Estimates, from a fitted model

# ML-estimated bandgap [eV]; ML-estimated Vickers hardness [GPa]
Zn0.6Hg0.4GaAlS4 (I-4), 3.36 3.37
Tb4AlSbS9, 2.22 3.80
BaZnSiS4, 4.25 2.80
SeS3 (R-3c, No. 167), 2.26 0.65
Ga5P3O3, 2.27 7.8
Sb5I0.97H0.03O7, 2.58 2.41
Cu0.92O0.08NiC4N4, 2.65 2.47
Na6PClO5 (F-43m), 5.25 2.04
Rb2AgSbSe4, 1.57 0.95
CsPbI0.73F2.27, 3.36 0.99
Mg0.1Ga1.9O3, 5.08 13.1
ZrO0.3Se1.7, 1.13 2.68
Tl0.97Li0.03YTe2, 1.02 1.41
LaRe2Cl7Pd, 2.18 1.68
Dy9Al3Zn3FeS22, 1.88 4.44
Ga1.09Ag0.91S2.6, 2.53 2.31